Mg$_{5}$O$_{39}$Si$_{8}$Zn$_{12}$Zr$_{3}$ (P1)
functional: ML-DFT (r2SCAN)
energy distance from the lowest conduction band to the next: 1.1 eV

Cs$_{2}$F$_{4}$OTe (Cmcm)
functional: ML-DFT (r2SCAN)
energy distance from the lowest conduction band to the next: 0.0 eV

Cd$_{2}$Cl$_{8}$PtRb$_{2}$ (P1)
functional: ML-r2SCAN+rVV10
energy distance from the lowest conduction band to the next: 1.5 eV

Li8SnSb4 (Fd-3m)
functional: ML-r2SCAN+rVV10
energy distance from the lowest conduction band to the next: 1.0 eV

ordered Sn$_{0.75}$Ge$_{0.25}$S$_{2}$ (P$\bar{4}$)
functional: ML-r2SCAN+rVV10
energy distance from the lowest conduction band to the next: 0.4 eV

Hf$_{5}$O$_{36}$Sr$_{24}$Zr (P$\bar{3}$)
functional: ML-DFT (r2SCAN)
energy distance from the lowest conduction band to the next: 0.4 eV

Ba$_{2}$Cl$_{2}$F$_{2}$GaO$_{4}$P (P$\bar{1}$)
functional: ML-r2SCAN+rVV10
energy distance from the lowest conduction band to the next: 1.0 eV

Br$_{6}$FrPa (R$\bar{3}$m)
functional: ML-r2SCAN+rVV10
energy distance from the lowest conduction band to the next: 0.1 eV

Cs2Ti(IO3)6 (R-3)
functional: ML-DFT (r2SCAN)
energy distance from the lowest conduction band to the next: 0.0 eV

Ba4CaTi5O15 (P312)
functional: ML-DFT (r2SCAN)
energy distance from the lowest conduction band to the next: 0.0 eV

N16H10O2Se (P-1)
functional: ML-r2SCAN+rVV10
energy distance from the lowest conduction band to the next: 0.0 eV

AgH$_{6}$C$_{6}$IBr$_{2}$ (R3m)
functional: ML-r2SCAN+rVV10
energy distance from the lowest conduction band to the next: 0.2 eV

BaGe$_{3}$Se$_{4}$ (Pm)
functional: ML-DFT (r2SCAN)
energy distance from the lowest conduction band to the next: 0.4 eV

Mg2Al4SiSnN8 (P1)
functional: ML-DFT (r2SCAN)
energy distance from the lowest conduction band to the next: 1.7 eV

Br$_{2}$GeSe (I$\bar{4}$3m)
functional: ML-r2SCAN+rVV10
energy distance from the lowest conduction band to the next: 0.3 eV

BaMgP$_{2}$Sr (Cmc2$_{1}$)
functional: ML-r2SCAN+rVV10
energy distance from the lowest conduction band to the next: 1.0 eV

C$_{8}$H$_{8}$S$_{4}$Zn (C222$_{1}$)
functional: ML-r2SCAN+rVV10
energy distance from the lowest conduction band to the next: 0.0 eV

K2ZrAs2S6 (P-3)
functional: ML-r2SCAN+rVV10
energy distance from the lowest conduction band to the next: 0.2 eV

Cs$_{2}$HfPbS$_{4}$ (C2/c)
functional: ML-r2SCAN+rVV10
energy distance from the lowest conduction band to the next: 0.2 eV

Ge$_{3}$N$_{5}$O$_{3}$Y$_{3}$ (Pnc2)
functional: ML-DFT (r2SCAN)
energy distance from the lowest conduction band to the next: 0.4 eV

F$_{6}$H$_{12}$N$_{4}$PbSi (Cmce)
functional: ML-r2SCAN+rVV10
energy distance from the lowest conduction band to the next: 0.2 eV

Cd2Hg5PoTe4Se2 (P3121)
functional: ML-r2SCAN+rVV10
energy distance from the lowest conduction band to the next: 0.9 eV

H$_{20}$N$_{6}$NiP$_{22}$S$_{4}$ (P$\bar{1}$)
functional: ML-r2SCAN+rVV10
energy distance from the lowest conduction band to the next: 0.2 eV

K2InCl3 (Pmmn)
functional: ML-r2SCAN+rVV10
energy distance from the lowest conduction band to the next: 0.0 eV

H$_{6}$InO$_{6}$P$_{2}$Ta (P6$_{3}$mc)
functional: ML-r2SCAN+rVV10
energy distance from the lowest conduction band to the next: 0.0 eV

Au$_{2}$GaO$_{6}$Sc (C2/c)
functional: ML-DFT (r2SCAN)
energy distance from the lowest conduction band to the next: 0.1 eV

Cu$_{3}$F$_{2}$Ge$_{8}$H$_{13}$N$_{3}$S (P2$_{1}$)
functional: ML-r2SCAN+rVV10
energy distance from the lowest conduction band to the next: 0.1 eV

CdCl$_{6}$Na$_{4}$ (R$\bar{3}$c)
functional: ML-r2SCAN+rVV10
energy distance from the lowest conduction band to the next: 0.8 eV

C$_{6}$H$_{18}$I$_{6}$N$_{2}$Pb (P2$_{1}$/c)
functional: ML-r2SCAN+rVV10
energy distance from the lowest conduction band to the next: 0.1 eV

Mg$_{3}$O$_{6}$Te (R3)
functional: ML-DFT (r2SCAN)
energy distance from the lowest conduction band to the next: 3.9 eV

Cs$_{3}$F$_{9}$PdZn$_{2}$ (P$\bar{6}$)
functional: ML-DFT (r2SCAN)
energy distance from the lowest conduction band to the next: 0.1 eV

K$_{4}$Sb$_{2}$Zn (R$\bar{3}$m)
functional: ML-r2SCAN+rVV10
energy distance from the lowest conduction band to the next: 1.5 eV